{"compound": "FePtSr2", "space_group": "P4/mmm, tetragonal", "method": "ML-DFT-r2SCAN", "shear modulus μ [GPa]": 20.2}
{"compound": "MgNb2Ir3", "space_group": "P4/mmm", "method": "ML-DFT-r2SCAN", "shear modulus μ [GPa]": 95}
{"compound": "CoSTh", "space_group": "I4/mmm, tetragonal", "method": "ML-r2SCAN+rVV10", "shear modulus μ [GPa]": 57}
{"compound": "O5W2Zn", "space_group": "Cmmm, orthorhombic", "method": "ML-DFT-PBEsol", "shear modulus μ [GPa]": 73}
{"compound": "MgCoO2", "space_group": "P63/mmc", "method": "ML-DFT-r2SCAN", "shear modulus μ [GPa]": 93}
{"compound": "TlTm3O6", "space_group": "Cmc21", "method": "ML-DFT-r2SCAN", "shear modulus μ [GPa]": 59}
{"compound": "Ca8Bi5Te", "space_group": "I-4", "method": "ML-r2SCAN+rVV10", "shear modulus μ [GPa]": 20.3}
{"compound": "Cu2Fe2H2O5Sr", "space_group": "Pnma, orthorhombic", "method": "ML-DFT-r2SCAN", "shear modulus μ [GPa]": 51}
{"compound": "La10Sc5Ge6Ir2C4", "space_group": "R3m", "method": "ML-DFT-r2SCAN", "shear modulus μ [GPa]": 40.3}
{"compound": "Mn3Pd8Se4Th15", "space_group": "Imm2, orthorhombic", "method": "ML-DFT-r2SCAN", "shear modulus μ [GPa]": 29.2}
{"compound": "Ag2Hg3Ir4Pt3Sn4", "space_group": "Cmce, orthorhombic", "method": "ML-DFT-r2SCAN", "shear modulus μ [GPa]": 40.1}
{"compound": "NiTi5Y4", "space_group": "P4/mmm, tetragonal", "method": "ML-DFT-r2SCAN", "shear modulus μ [GPa]": 34.5}